| compound | symmetry | functional | unscreened plasma frequency [eV] |
|---|---|---|---|
| Zr9Nb3Ag3Ru8Pt | I4/mmm | ML-DFT-r2SCAN | 3.1 |